Machine-learning estimates for known or invented materials (not simulated directly)

cubic Sr6NbO8 (Fm-3m), (110)-oriented surface by ML-r2SCAN => isotropic part of the surface stress tensor (positive for tension) 0.45 N/m
TiGeAs (P4/nmm) by ML-r2SCAN => elastic stiffness constant C44 71.1 GPa
C10H8Cl2Br2OSV (P-1) by ML-r2SCAN+rVV10 => cohesive energy 4.79 eV per atom
orthorhombic SiIr2O6 (Pmn2_1) by ML-r2SCAN+rVV10 => volume 9.85 Å³ per atom
NiFe2PdO6 (R3), at 300 K by ML-r2SCAN+U => median mean free path Λ of thermal energy carriers 83 nm
Sr2LuNbO6 (I4/m) by ML-r2SCAN => vibrational Helmholtz energy A_vib at 50 K 54.9 meV per atom
orthorhombic ScCo5Sb6 (Immm) by ML-r2SCAN => spin polarisation P(EF) 24 %
tetragonal YRu2Au (P4/mmm) by ML-r2SCAN => average acoustic velocity 2.77 km s⁻¹
Pt16Sn16S15 (P1) by ML-GW (G0W0@r2SCAN) => predicted SOC-corrected band gap 0.61 eV
trigonal BaMnIrO6 (P312) by ML-r2SCAN+U => energy offset ΔE to the next same-spin valence band 0.115 eV
monoclinic MnRhO(PO4) (P2_1/c) by ML-r2SCAN+U => ωLO,max at Γ 1129 1/cm
KLaSnH6 (P312) by ML-r2SCAN shifted to the HSE06 gap => Abbe number (νd) 8.0
tetragonal La2Pd4CuGe3 (P-4m2) by ML-r2SCAN => σ_abs/V for a small spherical nanoparticle in water at λ = 700–1350 nm 7.32 μm²/μm³
triclinic Mg3CdIn16P16S4 (P1) by ML-r2SCAN+rVV10 and r2SCAN => largest piezoelectric energy harvesting (PEH) figure of merit 0.31 GPa
hexagonal Mn6Ge2Si (P-62m) by ML-r2SCAN => widest gap in the phonon density of states 46 1/cm
NaMg6La4Ti8O24 (Pmm2) by ML-r2SCAN => magnetization M 0.001 μB/atom
triclinic SnPd4Au2SF14 (P1) by ML-HSE06 => predicted SOC-corrected band gap 1.83 eV
GdPtSb2 (P4/nmm) by ML-r2SCAN => elastic stiffness constant C13 62 GPa
triclinic RbAlAs2O7 (P-1) by ML-r2SCAN => E_CB2 − E_CB1 1.58 eV
Al0.5625In0.4375As0.8125P0.1875/GaAs heterojunction grown on In0.3125Ga0.6875P(110) by ML-HSE06+SOC => predicted energy gap of GaAs 1.41 eV
trigonal LaMgNi2Ga2 (P-3m1) by ML-r2SCAN => smallest intraband plasma frequency 2.80 eV
monoclinic Cu2Al2TeS3 (C2) by ML-r2SCAN => vibrational Helmholtz energy A_vib at 1000 K -345 meV per atom
orthorhombic MgRu2O5 (Cmcm) by ML-r2SCAN+U shifted to the HSE06 gap => birefringence value (Δn) at λ = 589 nm 0.96
triclinic Sr4Y3Ag4BiO9 (P-1) by ML-r2SCAN => Fröhlich coupling constant α for holes 2.13
triclinic AlCu2InO4 (P-1) by ML-r2SCAN shifted to the HSE06 gap => predicted excess of the optical onset over the energy gap 0.930 eV
tetragonal Ga4Cu3In (I4/mmm) by ML-r2SCAN => R at λ = 650 nm 80.7 %
orthorhombic Ba12Y21Sc7Cu8 (Cmc2_1) by ML-r2SCAN => interband ε2 averaged over 800–2500 nm 34.8
monoclinic Zn4Mn5W3O18 (C2/c) by ML-r2SCAN+U shifted to the HSE06 gap => birefringence value (Δn) at λ = 589 nm 0.086
Ba12Co4O19 (Fm-3m) by ML-r2SCAN+U => maximum sphere-projected spin moment 2.93 μ_B
hexagonal Y2Ni3Ge (P6_3/mmc) by ML-r2SCAN => transverse wave speed cT 2.75 km s⁻¹
rhombohedral Mn6NbV3O16 (R3m) by ML-r2SCAN+U and HSE06 => ν of the strongest IR band 688 1/cm
trigonal KSr2BiRu4O12 (P-3m1) by ML-r2SCAN => magnetization M 0.002 μB/atom